Estimated by a model fitted to DFT

surrogate HSE06 gives the nearest-neighbour pair of W occupying one Mo site and Cl at a site normally held by S in bulk 2H-MoS2 (remark: shallow levels aren't counted) a ε(+1/0) referenced to the valence band edge of 0.82 eV.

estimated HSE06 predicts that magnesium substituting for zirconium paired with a copper atom at an interstitial site in monoclinic ZrO2 (remark: shallow levels aren't counted) has a transition level below conduction band (+2/+1) of 4.54 eV.

ML-predicted HSE06 predicts that the As_O-Be_Ga complex in β-Ga2O3 (remark: shallow levels aren't counted) has a transition level above valence band (0/-1) of 2.95 eV.

ML-estimated HSE06 predicts that Lu substituting for Zn beside Cu in place of one Zn atom in wurtzite ZnO (remark: shallow levels aren't counted) has a transition level above valence band (+1/0) of 2.23 eV.

estimated HSE06 predicts that the nearest-neighbour configuration of the Be-on-Ce substitution and a single Fe interstitial in ceria (CeO2) (Fm-3m) (remark: shallow levels aren't counted) has a ε(+3/+2) referenced to the valence band edge of 0.83 eV.

ML-estimated HSE06 gives the first-neighbour pair formed by Li on the In sublattice and the Na_In substitutional defect in bixbyite In2O3 (remark: shallow levels aren't counted) an energy of the +1/0 transition above the valence band top of 0.43 eV.

surrogate HSE06 gives the B_C-Pt_C complex in 3C-SiC (remark: shallow levels aren't counted) a distance of the 0/-1 level below the conduction band of 0.48 eV.

ML-predicted HSE06 gives Mg at a Ge site paired with Y at a Ge site in quartz-type GeO2 a pair binding energy (Mg_Ge(-2) + Y_Ge(-1) → Mg_Ge–Y_Ge(-3)) of -1.33 eV.

ML-estimated r2SCAN predicts that diffusing Sn interstitials [0] in CaF2 (fluorite-type) has a migration barrier of 0.87 eV.

ML-HSE06 predicts that the nearest-neighbour configuration of one Be atom in place of a host La atom and Hf on the La sublattice in rhombohedral LaAlO3 (remark: shallow levels aren't counted) has a (+3/+2) level measured from the valence band maximum of 0.11 eV.

estimated HSE06 predicts that a complex of substitutional Be on the Al sublattice and substitutional P on the N sublattice in wurtzite AlN has an equilibrium binding energy at the conduction band's bottom of 0.53 eV.

surrogate HSE06 predicts that a complex of S in place of one O atom and a Mn interstitial in polar orthorhombic HfO2 (remark: shallow levels aren't counted) has a thermodynamic -2/-3 level above the valence band of 5.64 eV.

ML-HSE06 predicts that a complex of interstitial F and Cl occupying one N site at nearest-neighbour separation in wurtzite GaN (P63mc) has a complex binding energy for total charge +1 of 1.39 eV.

estimated HSE06 gives the Sc_In-Sc_In pair in CuAu-I ordered InGaAs2 (P-4m2) (an ordered alloy) a binding energy of the neutral pair of -0.03 eV.

surrogate r2SCAN predicts that interstitial Re, q = +3 in Y3Al5O12 (garnet) has a hopping barrier for long-range diffusion of 1.5 eV.

ML-HSE06 gives a complex of gallium in place of one indium atom and a Mg_In substitution in InGaZnO4 (P2/m) (an ordered alloy) a binding energy for all-neutral constituents of 0.14 eV.

ML-predicted HSE06 gives the C_S-Sn_W complex in 2H-WS2 (P63/mmc) a binding energy (positive if they attract) (C_S(0) + Sn_W(-1) → C_S–Sn_W(-1)) of 0.5 eV.

ML-estimated HSE06 gives a single Nb atom replacing Sc with the Ta_Sc substitutional defect as its nearest neighbour in bixbyite Sc2O3 (remark: shallow levels aren't counted) a -1/-2 level, VBM-referenced of 5.46 eV.

ML-estimated HSE06 gives interstitial C next to interstitial F in zinc-blende GaAs a binding energy associated with C_i(0) + F_i(-1) → C_i–F_i(-1) of 0.7 eV.

estimated HSE06 gives a Cl atom occupying an O site paired with a F_O substitution in rutile SnO2 (P42/mnm) a binding energy when E_F lies at mid-gap of -0.19 eV.

ML-estimated HSE06 gives a Ga atom occupying a Si site beside a Ga atom occupying a N site in β-Si3N4 a binding energy of the 0 complex of 1.21 eV.

ML-predicted r2SCAN gives diffusing Sb interstitials [0] in wurtzite BeO a long-range migration barrier of 1.27 eV.

surrogate HSE06 predicts that substitutional silicon on the germanium sublattice next to a Te_Ge substitution in germanium has a binding energy (positive if they attract) (between neutral defects) of -0.08 eV.

ML-estimated r2SCAN predicts that Cr(i) with charge +1 in YOF (rhombohedral) has a migration barrier of 2.08 eV.